Output of a DFT surrogate for real and hypothetical materials

Q: What does ML-r²SCAN+rVV10 with HSE06 band edges give for Pnma BaSi2O5(100) on P63/mmc Al5C3N(0001)?
A: The valence band step from Al5C3N to BaSi2O5 is -3.25 eV.

Q: What does ML-r²SCAN give for SrAu10In2 (Fmmm)?
A: The ħω_p is 4.98 eV.

Task: estimate the ML-r²SCAN+U result for Na2MnSrCl6 (R3).
Answer: enthalpy of formation -2.16 eV atom⁻¹

Q: What does an ML model of a dielectric-dependent hybrid with spin–orbit coupling give for the Pb0.5Sr0.5TiO3/Na0.5K0.5TaO3 heterojunction, pseudomorphic on SrTiO3(001) (remark: this method failed a lab check)?
A: The conduction band step from Sr0.5Pb0.5TiO3 to K0.5Na0.5TaO3 is 0.14 eV.

Q: What does ML-HSE give for Ba2ScRhO6 (#14)?
A: The estimated band gap Eg is 0.50 eV.

Task: estimate the ML-r²SCAN result for MnSi6C5N2 (#36) (remark: without LO-TO splitting).
Answer: top zone-centre optical mode 1007 1/cm

Q: What does ML-r²SCAN give for a neutral Cu vacancy in Y4Pt5Cu (C2/m) (Cu-rich)?
A: The formation energy is 0.69 eV.

Q: What does ML-HSE give for the point defect Cu_i in molybdenum sulfoselenide (#187) (remark: further charges may be stable)?
A: The ε(0/+) − Ev is 0.96 eV.

Task: estimate the ML-r²SCAN+rVV10 result for MoS2 (0001) (P63/mmc) covered by InN (10-10) (P63mc) (remark: this method failed a lab check).
Answer: work per unit area to separate the interface into two free surfaces 0.48 J m⁻²

Q: What does ML-r²SCAN+rVV10 with HSE06 band edges give for monolayer MoSSe (S side down) on Mg(10-10) (remark: this method failed a lab check)?
A: The Schottky barrier to the conduction band is 0.27 eV.

Q: What does ML-r²SCAN+rVV10 with HSE06 band edges give for the point defect Mg_Cu in chalcopyrite copper indium ditelluride (remark: further charges may be stable)?
A: The ε(0/+) − Ev is 1.02 eV.

Q: What does ML-r²SCAN give for a LaSi2 contact on ZnS (001)?
A: The interfacial energy is -0.80 J m⁻².